| formula | space group | theory | result |
|---|---|---|---|
| ZrTaIn6 | P4/mmm | ML-r2SCAN | bulk modulus 95 GPa |
| La5MgIr3O16 | P-1 | ML-r2SCAN shifted to the HSE06 gap | real part of the complex refractive index at 589 nm 2.39 |
| La3SrO | Cmmm | ML-r2SCAN+rVV10 | elastic constant C11 64 GPa |
| HoPtGa | Pnma | ML-r2SCAN | bulk modulus 123 GPa |
| Ag(001)/LiTaO3(11−20) (lithium niobate structure) interface | - | ML-r2SCAN+rVV10 | interfacial spacing d 2.01 Å |
| CsCdAlF6 | Imma | ML-r2SCAN with spin–orbit coupling | spin splitting ΔEVB 0.00 meV |
| SnV3O8 | Cm | ML-r2SCAN+U | hole DOS mass mdh 4.6 mₑ |
| Sr3RuSn | Pmmn | ML-r2SCAN | ε″ (interband, 3 eV) 9.1 |